At the ML-DFT (r2SCAN) level, the ZrCo$_2$/Ga$_2$AsP(001) contact shows an interface energy of 0.33 J m-2.
According to ML-r2SCAN with HSE06 band edges, the Ag$_3$Sb/AlN(0001) contact (remark: this method failed a lab check) has an n-type SBH of 2.03 eV.
According to ML-r2SCAN with HSE06's shift, melt-quenched amorphous gallium aluminum oxynitride (Al/(Ga+Al) = 0.23, N/(N+O) = 0.31) (remark: a learned potential made the glass; this method failed a lab check) has a predicted Tauc optical gap of 3.12 eV.
At the ML-DFT (r2SCAN) level, the scandium vanadium boride ScV$_2$B$_6$ (space group P6/mmm, No. 191) shows a G-modulus of 244 GPa.
According to ML-r2SCAN+rVV10, a two-layer LuOI slab (remark: this method failed a lab check) has a work of separation W$_{sep}$ of 0.265 J m-2.
At the ML-r2SCAN+rVV10 with HSE06 band edges level, an interstitial H atom (H$_{\mathrm{i}}$) in Ba$_4$In$_2$Te$_2$Se$_5$ (space group P4/mbm, No. 127) (at the allowed chemical potentials that minimize its formation energy) (remark: further charges may be stable) shows a ΔH$_f$ (E$_F$ = E$_{VBM}$ + E$_g$/2) of 1.64 eV.
According to ML-HSE06+D3, the scandium phosphide ScP (space group F$\bar{4}$3m, No. 216) (remark: without LO-TO splitting) has a top zone-centre optical mode of 333 cm^-1.
According to ML-r2SCAN+rVV10, Sr4GaSiRh2 (space group R3m) has a predicted energy band gap of 0.00 eV.
At the ML model of a learned potential level, a-Ga$_{0.72}$Sb$_{0.28}$ shows a ρ of 5.13 g/cm^3.
At the ML-r2SCAN+rVV10 level, K2U2PuTe6 (space group C2/m) shows an E$_{form}$ of -1.27 eV atom⁻¹.
According to ML-r2SCAN+rVV10 with HSE06 band edges, a Pm$\bar{3}$m TbHg(100) contact on C2/c Ba$_2$ZnO$_3$(001) (remark: this method failed a lab check; 4f levels left out) has an n-type SBH of 0.41 eV.
According to ML-DFT (r2SCAN), Ta4Se3Mo4 (space group C2/m) has a bulk elastic modulus of 122 GPa.
According to ML-hybrid DFT (HSE06), NiMnO2F2 (space group P2/c) has a high-frequency dielectric constant ε$_∞$ of 4.40.
At the ML-DFT (r2SCAN) level, TlH5P2O8 (space group C2/c) shows a predicted energy band gap of 5.59 eV.
According to ML-DFT (r2SCAN), amorphous W77Mo23 (remark: a learned potential made the glass) has a ρ of 16.27 g/cm^3.
At the ML-r2SCAN with HSE06's shift level, melt-quenched amorphous aluminum yttrium oxynitride (Y/(Al+Y) = 0.37, N/(N+O) = 0.35) (remark: a learned potential made the glass; this method failed a lab check) shows a predicted Tauc optical gap of 4.14 eV.